{"formula": "MnCoSi on AlN(10-10)", "xc": "ML-r2SCAN with HSE06 band edges", "remark": "this method failed a lab check", "Schottky barrier to the conduction band [eV]": 2.71}
{"formula": "ZrNi2Ga on Si(111)", "xc": "ML-r2SCAN with HSE06 band edges", "remark": "this method failed a lab check", "Schottky barrier to the conduction band [eV]": 0.37}
{"formula": "MoB on F-terminated diamond(100)", "xc": "ML-r2SCAN with HSE06 band edges", "remark": "this method failed a lab check", "Schottky barrier to the conduction band [eV]": 1.41}
{"formula": "NiSi2 on Ge(111)", "xc": "ML-r2SCAN with HSE06 band edges", "remark": "this method failed a lab check", "Schottky barrier to the conduction band [eV]": 0.61}
{"formula": "PdZn on H-terminated diamond(100)", "xc": "ML-r2SCAN with HSE06 band edges", "remark": "this method failed a lab check", "Schottky barrier to the conduction band [eV]": 4.91}
{"formula": "ScIr2 on InP(001)", "xc": "ML-r2SCAN with HSE06 band edges", "remark": "this method failed a lab check", "Schottky barrier to the conduction band [eV]": 0.19}
{"formula": "TaB2 on GaN(000-1)", "xc": "ML-r2SCAN with HSE06 band edges", "remark": "this method failed a lab check", "Schottky barrier to the conduction band [eV]": 0.92}
{"formula": "CaMg2 on Ga2AsP(001)", "xc": "ML-r2SCAN with HSE06 band edges", "remark": "this method failed a lab check", "Schottky barrier to the conduction band [eV]": 0.70}